ML-r2SCAN + SOC gives N18H10F6 [P-1] a valence-band spin-splitting strength α_v of 0.0000 eV Å.
ML-r2SCAN+rVV10 predicts that Cs4GeSb2Cl12 [R-3m] has an estimated derivative of the band gap with respect to ln V of 3.01 eV.